Estimates for ideal, clean interfaces

- LuS(100)/BeSe(100): ML-estimated r2SCAN+rVV10 (remark: this method failed a lab check: work of separation) work of separation 1.17 J/m²